Estimates from a network trained on simulations for known or invented materials (not simulated directly).

Calculations on a Pnma GdScO3 (100)/P-4m2 InGaSb2 (100) [zincblende (110)] junction, fit 2 with ML-r2SCAN+rVV10 with HSE06 band edges (remark: 4f levels left out) yield an E_v(film) - E_v(substrate) of -3.28 eV.

Calculations on Zr5VCrBi (space group P4/mmm) with ML-DFT (r2SCAN) yield a G of 40.6 GPa.

Calculations on Ba3WO5Cl2 (space group Cmcm) with ML-GW (G0W0 from r2SCAN) yield a predicted energy gap of 6.19 eV.

Calculations on RbLi2(SeH)3 (space group P21/m) with ML-DFT (r2SCAN) yield a predicted energy gap of 3.13 eV.

With ML-hybrid DFT (HSE06), we obtain for TlSF(101) surface (space group P4/nmm) (from the bulk band edges) an E_vac − E_VBM of 5.61 eV.

With ML-r2SCAN+rVV10, we obtain for Sr2Lu21As3Pt29(01-18) surface (space group R-3) a work function of 3.71 eV.

Calculations on SrNi2Ga2(101) surface (space group I4/mmm) with ML-DFT (r2SCAN) yield a work function of 3.16 eV.

With ML-r2SCAN+rVV10 with HSE06 band edges, we obtain for a P3m1 CuScS2 (11-20)/P42/mnm GeO2 (110) junction an E_v(film) - E_v(substrate) of 3.11 eV.